Estimates for ideal, clean interfaces

ML-r²SCAN+rVV10 run on Ti9Se2(010) on CuGaO2(01-12) (remark: this method failed a lab check: work of separation) finished: ideal work of separation (W_sep) = 1.59 J m-2
ML-r²SCAN+rVV10 run on PdCoO2(01-12) on OsAl2(101) (remark: this method failed a lab check: work of separation) finished: ideal work of separation (W_sep) = 2.65 J m-2
ML-r²SCAN+rVV10 run on O-ended PdCoO2(0001) (delafossite structure)–Li(110) interface (remark: this method has passed no lab check, and failed one on pairs that react) finished: separation work = 5.26 J m-2
ML-r²SCAN+rVV10 run on Ni2B(101) on hexagonal Co(0001) finished: ideal work of separation (W_sep) = 4.22 J m-2
ML-r²SCAN+rVV10 run on Pm-3m YZn(100) on Fm-3m PbS(100) (remark: this method failed a lab check: work of separation) finished: ideal work of separation (W_sep) = 2.68 J m-2
ML-r²SCAN+rVV10 run on Pm-3m YMg(110) on P2/c GdTaO4(001) (remark: this method failed a lab check: work of separation) finished: ideal work of separation (W_sep) = 1.6 J m-2
ML-r²SCAN+rVV10 run on Ta(100) on Sc2S3(001) (remark: this method failed a lab check: work of separation) finished: ideal work of separation (W_sep) = 1.81 J m-2
ML-r²SCAN+rVV10 run on V2C(010) on SrZnF4(101) (remark: this method failed a lab check: work of separation) finished: ideal work of separation (W_sep) = 2.4 J m-2